| crystal | symmetry | system | functional | result |
|---|---|---|---|---|
| indium neptunium fluoride In3NpF7 | Cm | - | ML-r2SCAN | directionally averaged lattice thermal conductivity κl at 300 K for a monoisotopic composition (Peierls–Boltzmann equation, r2SCAN) 0.68 W/(m K) |
| vacancy-ordered double perovskite cesium hexaiodoplatinate(IV) | - | at 300 K | ML-r2SCAN+rVV10 | κ_lat without phonon-isotope scattering 0.45 W/(m K) |
| AuCrO2F6 | I222 | at 300 K | ML-r2SCAN+U | κ_lat without phonon-isotope scattering 1.44 W/(m K) |
| barium tin tungsten oxide BaSn2WO6 | P1 | - | ML-r2SCAN | directionally averaged lattice thermal conductivity κl at 300 K for a monoisotopic composition (Peierls–Boltzmann equation, r2SCAN) 1.29 W/(m K) |
| GaTaCO6 | I41/amd | at 300 K | ML-r2SCAN+U | κ_lat without phonon-isotope scattering 9.1 W/(m K) |
| ordered Mg0.75Cd0.25Sc2Se4 | P-4m2 | - | ML-r2SCAN+rVV10 | directionally averaged lattice thermal conductivity κl at 300 K for a monoisotopic composition (Peierls–Boltzmann equation, r2SCAN) 5.3 W/(m K) |
| Mg6CoC2N7 | P21212 | at 300 K | ML-r2SCAN | κ_lat without phonon-isotope scattering 8.7 W/(m K) |
| ordered Sr0.5Ca0.5O | Pnma | at 300 K | ML-r2SCAN | κ_lat without phonon-isotope scattering 5.4 W/(m K) |
| calcium manganese oxide CaMn2O4 | Pmmn | at 300 K | ML-r2SCAN+U | κ_lat without phonon-isotope scattering 7.8 W/(m K) |
| RuGe7O16 | P-4 | - | ML-r2SCAN | directionally averaged lattice thermal conductivity κl at 300 K for a monoisotopic composition (Peierls–Boltzmann equation, r2SCAN) 6.4 W/(m K) |
| ScBaGe4N7 | P63mc | at 300 K | ML-r2SCAN | κ_lat without phonon-isotope scattering 10.6 W/(m K) |
| CaSeO4 (calcium selenate) | C2/c | - | ML-r2SCAN | directionally averaged lattice thermal conductivity κl at 300 K for a monoisotopic composition (Peierls–Boltzmann equation, r2SCAN) 3.3 W/(m K) |